# Approximate values from a learned model for known or invented materials (not calculations)

When HfN on AlSb(110) is calculated with ML-r²SCAN, the interfacial energy per unit area (γ_int) is 1.13 J/m2.

When Ga1 Ge2 Ru3 (#123) is calculated with ML-r²SCAN, the B0 is 231 GPa.

We ran ML-RPBE on the (111) surface of Au6 Cu16 Ge7 (#225) and found that its RPBE adsorption energy of H is -0.11 eV.

We ran ML-HSE06+SOC on the interface of AlxGa1−xAs (x = 0.875) with AlAs1−xSbx (x = 0.75), (001) orientation, at the in-plane lattice constant of GaAs (remark: this method failed a lab check) and found that its conduction band offset of the second layer with respect to the first layer is -0.18 eV.